Learned estimates of DFT results for known or invented materials.

CuMnRuO6 (C2/c) by ML-r2SCAN+U -> magnetic moment 0.00 μB per atom
strontium indium gallium oxide Sr2InGaO5 (Imma, No. 74), at 300 K by ML-r²SCAN -> tunnelling percent of conductivity 21
iron aluminum carbide Fe7AlC2 (Fm-3m, No. 225) by ML-r²SCAN -> size of the spin polarisation at Fermi level 49 %
intermetallic Ta5Mo (C2/m, No. 12) by ML-r²SCAN -> mean interband ε2 from 800 to 2500 nm 28
YNi2Cu2Ag (Imm2) by ML-r²SCAN -> least unscreened plasma energy over polarisations 3.3 eV
nickel rhodium oxide NiRhO2 (R-3m, No. 166) by ML-r2SCAN+U -> states at the Fermi level 0.35 per eV per atom
platinum cadmium phosphide Pt7CdP2 (I4/mmm, No. 139) by ML-r²SCAN -> plasmonic quality −ε1/ε2 at 633 nm 0.2
C3H5Cl3MnN2 (C2/c, No. 15) by ML-r2SCAN+rVV10 -> electron mass (along c) 7 m_e
RuNi5Ga6 (Immm) by ML-r²SCAN -> permittivity at 633 nm (ε2) 13
Mg2Cu8Sb (Immm) by ML-r²SCAN -> reflectance (650 nm) 73 %
intermetallic ScNi2Pd (P4/mmm, No. 123) by ML-r²SCAN -> reflectance (450 nm) 62 %
Ca2ZnSn (P21/m) by ML-r²SCAN -> elastic constant (C44) 34 GPa
intermetallic CaLaAl4 (Fm-3m, No. 225) by ML-r²SCAN -> Debye temperature 426 K
AgCs2Ge3Sb (P213, No. 198) by ML-r²SCAN -> distance to the next valence band 0.00 eV
BrClCs2F4Te (P21/c, No. 14) by ML-r²SCAN -> hole mass (along c) 6 m_e
thallium aluminum molybdenum oxide TlAlMo2O8 (P-3m1, No. 164) by ML-r2SCAN+rVV10 -> cohesive energy 5.7 eV/atom
BaO6PTa (P312, No. 149) by ML-r2SCAN shifted to the HSE06 gap -> refractive index at 589 nm (across c) 1.9
Sc6CoAu5 (Cmmm) by ML-r²SCAN -> spin polarisation of current 10 %
intermetallic Mo8Ti (P3m1, No. 156) by ML-r²SCAN -> elastic constant (C12) 164 GPa
barium zirconium tin oxide Ba2ZrSnO6 (P21/c, No. 14) by ML-r²SCAN -> refractive index 2.1
Au8Cd4OsSe8Sn3Te8 (Imm2, No. 44) by ML-r2SCAN+rVV10 -> cohesive energy 3.1 eV/atom
Cs2Ge6In5K3O23(001) slab (P-4, No. 81) by ML-r²SCAN -> filled surface states above valence top 0.21 eV
Zn7O6S (P63) by ML-r²SCAN -> hole mass (along c) 2.2 m_e
strontium aluminum carbide SrAl2C2 (P63/mmc, No. 194), neutral vacant Al site (Vac(Al)) by ML-r²SCAN -> change of the net moment by a vacancy 0.48 μB
lithium silver titanium sulfide Li2Ag2TiS4 (I-42m, No. 121) by ML-r2SCAN shifted to the HSE06 gap -> refractive index at long wavelengths 2.3
sodium hafnium ruthenium oxide Na3HfRuO6 (R-3c, No. 167) by ML-r2SCAN+rVV10 -> cohesive energy 5.3 eV/atom
intermetallic Mg3RuGa2Zn3 (P-62m, No. 189) by ML-r²SCAN -> resistivity times mean free path 15 ×10⁻¹⁶ Ω m²
lithium hafnium oxide Li4HfO4 (P-1, No. 2) by ML-r2SCAN+SOC -> valence spin splitting 0.0 meV
strontium calcium uranium oxide Sr3CaU2O9 (P21/c, No. 14) by ML-r²SCAN -> distance to the next conduction band of its spin 0.0 eV
iridium platinum germanide IrPt2Ge4 (C2/m, No. 12) by ML-r²SCAN -> volume 17 Å³ per atom
amorphous Si37B30Lu24Y9 oxide by ML-r2SCAN+rVV10 (remark: a learned potential made the glass) -> mean coordination of the cations 4.5
Br6Cu2Te (R-3, No. 148) by ML-r2SCAN+rVV10 shifted to the HSE06 gap -> refractive index at 589 nm (along c) 2.7